Rough figures, taken from calculations and perturbed at random

[approximate HSE06] monoclinic ZrO2 (P21/c), empty Zr lattice site adjacent to one Ge atom in place of a host Zr atom (remark: Ge_Zr–v_Zr(-4) may not be converged; Ge_Zr–v_Zr(-6) may not be converged): position of the -4/-6 level above the VBM = 4.27 eV
[approximate HSE06] α-Al2O3, Ca on Al's site next to Zn on Al's site: depth of the -1/-2 level below the CBM = 5.6 eV
[approximate HSE06] hexagonal La2O3 (P-3m1), nitrogen atom occupying an oxygen site beside hafnium replacing a lanthanum atom: complex binding energy with E_F at mid-gap = 0.34 eV
[approximate HSE06] α-quartz SiO2, Ge at a site normally held by Si in the first coordination shell of substitutional F on the O site: E_C − ε(0/-1) = 3.16 eV
[approximate r2SCAN] 3C-SiC, Na in interstitial configuration, q = +1: hopping barrier for long-range diffusion (in all three dimensions) = 1.89 eV
[approximate HSE06] c-Si, substitutional bismuth on the silicon sublattice next to zinc on the silicon site: complex binding energy with E_F at the valence band's top = 0.48 eV
[approximate HSE06] BeO, In_Be + V_Be complex with charge -1, wurtzite: activation energy for migration (within the (0 0 1) plane) = 1.97 eV
[approximate HSE06] Hf0.5Zr0.5O2 in hafnia's polar orthorhombic form, with Hf and Zr in alternate (001) planes, nearest-neighbor pair of an O atom at an interstitial site and substitutional Si on the Hf sublattice: +2/0 level, VBM-referenced = 1.36 eV
[approximate r2SCAN] Ir (Fm-3m), Pt hopping via vacancies, fcc, on Ir's site, paired with a vacancy of Ir: hopping barrier for long-range diffusion (in all three dimensions) = 2.41 eV
[approximate HSE06] c-In2O3, substitutional Mo on the In sublattice beside a Mg atom occupying an In site: neutral complex dissociation energy = 2.56 eV
[approximate HSE06] wurtzite AlN (P63mc), extra, interstitial hydrogen atom beside magnesium replacing an aluminum atom: binding energy of the complex formed via Mg_Al(-1) + H_i(+1) → Mg_Al–H_i(0) = 1.37 eV
[approximate r2SCAN] CdTe (F-43m), Cu migration by the vacancy mechanism, zinc-blende, on Cd's site, paired with a vacancy of Cd, charge -2, unpaired electrons: 1: diffusion barrier (in all three dimensions) = 1.21 eV
[approximate HSE06] zinc-blende GaAs, Zn_Ga + V_Ga complex in charge state -4 (remark: The guest and the vacancy have formal charges of one sign, so they may repel, and be kept together only by the definition): rate-limiting migration barrier (in all three dimensions) = 2.15 eV
[approximate HSE06] fluorite CaF2, complex of the calcium vacancy and an extra, interstitial fluorine atom (remark: v_Ca–F_i(-3) may not be converged): binding energy with the Fermi level at the conduction band's bottom = -0.76 eV
[approximate HSE06] 2H-MoS2, single C atom replacing S in the first coordination shell of Ta at a site normally held by Mo: fixed-charge binding energy for C_S(0) + Ta_Mo(-1) → C_S–Ta_Mo(-1) = -0.03 eV
[approximate HSE06] β-Ga2O3, F occupying one O site directly beside one Zn atom in place of a host Ga atom: complex binding energy, F_O(+1) + Zn_Ga(0) → F_O–Zn_Ga(+1) = 0.35 eV
[approximate HSE06] wurtzite GaN (P63mc), Be on Ga's site next to Mn on Ga's site: binding energy (Fermi level at the valence band's top) = 0.73 eV
[approximate HSE06] monoclinic HfO2 (P21/c), strontium atom occupying a hafnium site paired with a F_i interstitial (remark: Sr_Hf–F_i(-1) can rearrange into a lower defect; the host may rearrange around Sr_Hf–F_i(-1); Sr_Hf–F_i can rearrange into a lower defect; the host may rearrange around Sr_Hf(0); F_i can rearrange into a lower defect): defect-pair binding energy for Sr_Hf(0) + F_i(-1) → Sr_Hf–F_i(-1) = 2.55 eV
[approximate HSE06] cubic BN, C_B-C_N pair: binding energy when E_F lies at the valence band's top = 1.09 eV
[approximate HSE06] zinc-blende GaP, Mg at a site normally held by Ga paired with the Ga monovacancy at nearest-neighbour distance (remark: Mg_Ga–v_Ga can rearrange into a lower defect): ε(-2/-3) above the valence band maximum = 1.09 eV
[approximate HSE06] alpha-SnO (P4/nmm), one Ga atom in place of a host Sn atom immediately neighbouring an empty Sn lattice site: equilibrium binding energy at the conduction band's bottom = 0.36 eV
[approximate HSE06] alpha-quartz GeO2 (P3121), nearest-neighbor pair of an extra, interstitial H atom and Al in place of one Ge atom (remark: the host may rearrange around Al_Ge–H_i(-2); at or just beyond a band edge in HSE06): 0/-2 thermodynamic level (from VBM) = 5.26 eV
[approximate HSE06] orthorhombic YF3, As in interstitial configuration in charge state -1: migration barrier (in all three dimensions) = 1.23 eV
[approximate HSE06] bulk 2H-WS2, O at a S site next to Ta in place of one W atom: binding energy when E_F lies at the valence band's top = -0.01 eV
[approximate r2SCAN] ZnTe (F-43m), Ar_i carrying total charge 0, zinc-blende: migration enthalpy (in all three dimensions) = 1.57 eV
[approximate HSE06] germanium, S on Ge's site next to interstitial F: binding energy for E_F pinned at mid-gap = 1.25 eV
[approximate HSE06] bixbyite Sc2O3, Mg_Sc substitution paired with a Mg_Sc substitution (remark: the host may rearrange around Mg_Sc–Mg_Sc(+2); the host may rearrange around Mg_Sc(+1)): binding energy (positive if they attract) (Mg_Sc(+1) + Mg_Sc(+1) → Mg_Sc–Mg_Sc(+2)) = 1.03 eV